Mo2PbC (P3, no. 143) | ML-r2SCAN, quasi-harmonic to first order | mean linear thermal expansion coefficient at 300 K from r2SCAN: 8.9 10⁻⁶/K
CsCo2S2 (I4/mmm), (001) surface | ML-PBEsol | work function Φ: 1.35 eV
P21/m HfSe3(001)/P42/nmc HfO2(100) heterostructure | ML-r2SCAN+rVV10 with HSE06 band edges | valence band step from HfO2 to HfSe3: 0.88 eV
Cu31Zn6Ge14 (R3m, no. 160) | ML-r2SCAN | G: 43.0 GPa
K2SrPbW3O14 (R-3m, no. 166) | ML-r2SCAN | electron effective mass: 4.6 m_e
alpha-tantalum metal, isolated Te solute atom | ML-r2SCAN | solution energy E_sol (elemental solute reference): 0.18 eV
a-GeSbSe (atomic ratio Ge:Sb:Se = 12:38:50) | ML-r2SCAN+rVV10 (remark: a learned potential made the glass) | formation energy relative to the pure elements: -0.12 eV per atom
Rb3Bi2Br6F3 (P-3m1), (10-12) surface | ML-r2SCAN | surface formation energy: 0.11 J/m2
Cs2Pt3US6 (Fmmm, no. 69) | ML-r2SCAN+rVV10 | isotropic average of the lattice thermal conductivity tensor at 300 K without isotopic disorder (phonon Boltzmann equation, r2SCAN meta-GGA): 1.59 W/m-K
a-BaGeS (atomic ratio Ba:Ge:S = 29:15:56) | ML-r2SCAN+rVV10 (remark: a learned potential made the glass) | mass density (ρ): 4.40 g cm⁻³
titanium (P63/mmc, no. 194), isolated Rh solute atom | ML-r2SCAN | solution energy E_sol (elemental solute reference): -0.89 eV
Sr2PtIn (P63/mmc) | ML-r2SCAN+rVV10 | incompressibility: 27.1 GPa
InP0.375As0.625–InP0.9375As0.0625 heterointerface (substrate: GaSb(001)) | ML-HSE06 with spin–orbit coupling (remark: this method failed a lab check) | conduction band step from InAs0.625P0.375 to InAs0.0625P0.9375: 0.26 eV
CeMoCl8 (C2/m, no. 12) | ML-HSE06 | estimated Eg: 1.42 eV
Y4Ni2In5 (Pbam, no. 55) | ML-r2SCAN | G: 41.6 GPa
CaAlC (Cmcm, no. 63), (150) surface plane | ML-r2SCAN+rVV10 | work function Φ: 3.03 eV
amorphous N36Co42Zr10B12 | ML-r2SCAN (remark: a learned potential made the glass) | mass density (ρ): 6.38 g cm⁻³
Y20Sc3Ti2C20 (Pmc21, no. 26) | ML-r2SCAN | estimated Eg: 0.00 eV
Al0.125In0.875Sb–CdTe0.8125Se0.1875 heterointerface (substrate: InSb(110)) | ML-HSE06 with spin–orbit coupling (remark: this method failed a lab check) | conduction band step from In0.875Al0.125Sb to CdSe0.1875Te0.8125: 0.12 eV
P-421m AgYTe2(101)/I-42d ZnGeP2(100) heterostructure | ML-r2SCAN+rVV10 with HSE06 band edges | valence band step from ZnGeP2 to AgYTe2: 0.15 eV
Sc4TiPt5 (I4/m), (310) surface | ML-r2SCAN | surface formation energy: 1.35 J/m2
CaSc2TiO6 (R3, no. 146), niobium incorporated on the titanium sublattice, in the growth limit that most favours this defect | ML-r2SCAN with HSE06 band edges (remark: further charges may be stable) | formation energy (EF = Eg/2): -0.70 eV
Ag2MgSnS4 (Pmn21, no. 31), (010) surface plane | ML-r2SCAN+rVV10 | ionization energy: 5.79 eV
KSnF3 (Pnma), (101) surface, from the bulk band edges | ML-r2SCAN | ionization energy: 5.50 eV
Zr2GeN4 (Fd-3m) | ML-r2SCAN | intrinsic resistivity at 300 K: 58 μΩ cm
trirutile zinc antimonate, nitrogen incorporated on the oxygen sublattice | ML-r2SCAN with HSE06 band edges (remark: further charges may be stable) | E(0/-1) - E_VBM: 2.47 eV
VTe2/ML InSe junction | ML-r2SCAN+rVV10 with HSE06 band edges (remark: this method failed a lab check) | Schottky barrier height for electrons: 0.78 eV
Fe3Y (Fm-3m, no. 225), (111) surface plane | ML-r2SCAN | surface formation energy: 1.41 J/m2
β-Al1.25Ga0.75O3/β-Al1.5In0.25Ga0.25O3 on β-In0.25Ga1.75O3(001) | an ML model of a dielectric-dependent hybrid with spin–orbit coupling (remark: this method failed a lab check) | conduction band step from β-Al1.25Ga0.75O3 to β-Al1.5In0.25Ga0.25O3: -0.17 eV
AgScO2 (C2/m, no. 12) | ML-r2SCAN | hole effective mass: 1.52 m_e
Au3Cr7O12 (Pbcn, no. 60) | ML-r2SCAN+U | incompressibility: 183 GPa
Na6TeO6 (R-3), (01-12) surface, from the bulk band edges | ML-r2SCAN | ionization energy: 4.15 eV